Estimates, from a fitted model

Columns: ML-estimated shear modulus G [GPa]; ML-estimated room-temperature thermal conductivity [W m⁻¹ K⁻¹]; ML-estimated enthalpy of formation ΔH_f [eV/atom]
ScMo2 is 57 36 -0.06
Ge3Sb2Ir3O12 is 43.6 3.9 -1.40
Ti3Si2 is 102 19 -0.81
Se0.304Ni2.736Al0.88Ta0.08 is 69 10 -0.43
Ti3Si0.6Ge0.4C2 is 135 33 -0.90
Ge0.93Sn0.07 is 45.3 10 -0.01
Zn2SiS4 is 28.1 3.1 -0.97
NaBiP2Se6 is 11.8 0.9 -0.39